Crystal & Space group & Method & Refractive index at 589 nm (along c) \\
\hline
CsSrYBr6 & P-31c & ML-r2SCAN+rVV10 shifted to the HSE06 gap & 1.7 \\
hexagonal SrSHAt & No. 186 & ML-r2SCAN+rVV10 shifted to the HSE06 gap & 2.0 \\
orthorhombic YCsO₂ & No. 63 & ML-r2SCAN shifted to the HSE06 gap & 1.9 \\
hexagonal ordered Na₅Sr₁.₅Ca₂.₅H₁₃ & No. 173 & ML-r2SCAN shifted to the HSE06 gap & 1.8 \\
orthorhombic MnCu₂BiSr₂O₇ & No. 46 & ML-r2SCAN+U shifted to the HSE06 gap & 2.8 \\
monoclinic Tc₃RbK₂O₁₂ & No. 5 & ML-r2SCAN shifted to the HSE06 gap & 1.9 \\
tetragonal ordered Al₀.₈In₀.₁Ga₀.₁As & No. 82 & ML-r2SCAN+rVV10 shifted to the HSE06 gap & 3.3 \\
orthorhombic Sr₂Te₂O₇ & No. 63 & ML-r2SCAN shifted to the HSE06 gap & 2.0 \\
chalcopyrite BeGeN₂ & - & ML-r2SCAN shifted to the HSE06 gap & 2.2 \\
tetragonal Mg₃₁CuO₃₂ & No. 123 & ML-r2SCAN+U shifted to the HSE06 gap & 1.7 \\
tetragonal NpPaLi₂N₄ & No. 119 & ML-r2SCAN shifted to the HSE06 gap & 2.8 \\
Y3AlO7 & C2221 & ML-r2SCAN+U shifted to the HSE06 gap & 2.2 \\
hexagonal ordered Ba₀.₅Sr₀.₅LaAlF₆ & No. 174 & ML-r2SCAN shifted to the HSE06 gap & 1.6 \\
tetragonal Al₂BeTe₄ & No. 111 & ML-r2SCAN shifted to the HSE06 gap + spin-orbit coupling & 3.0 \\
rhombohedral SnLa₂CaO₆ & No. 148 & ML-r2SCAN shifted to the HSE06 gap & 2.0 \\
Ba7TaB4AsSe13 & P21/c & ML-r2SCAN+rVV10 shifted to the HSE06 gap & 2.5 \\
rhombohedral ZnNa₃Cs₃Br₈ & No. 166 & ML-r2SCAN+rVV10 shifted to the HSE06 gap & 1.7 \\
tetragonal PrBa₂S₆ & No. 137 & ML-r2SCAN+rVV10 shifted to the HSE06 gap & 2.4 \\
CdI2 & Ibam & ML-r2SCAN shifted to the HSE06 gap + spin-orbit coupling & 2.2 \\
rhombohedral GdAgSe₂ & No. 166 & ML-r2SCAN+rVV10 shifted to the HSE06 gap & 3.1 \\
trigonal PtBaF₄ & No. 143 & ML-r2SCAN+U shifted to the HSE06 gap & 1.7 \\
Ba6As3H2I & P-3m1 & ML-r2SCAN+rVV10 shifted to the HSE06 gap & 3.2 \\
trigonal AlCuYBaO₅ & No. 157 & ML-r2SCAN+U shifted to the HSE06 gap & 2.0 \\
tetragonal Ga₂HgS₄ & No. 82 & ML-r2SCAN+rVV10 shifted to the HSE06 gap & 2.6 \\